# Neural-network predictions for possibly hypothetical materials (not simulated directly)

| Formula | Space group | Method | Cohesive energy [eV/atom] |
|---|---|---|---|
| Co26Ir3W2 intermetallic | P31m | ML-r²SCAN | 5.13 |
| CsRbAgBr3 | Pnma | ML-r2SCAN+rVV10 | 3.00 |
| Zn8Co3Ru intermetallic | P63/mmc | ML-r²SCAN | 2.69 |
| sodium silver mercury chloride Na2Ag2HgCl6 | C2/m | ML-r2SCAN+rVV10 | 2.77 |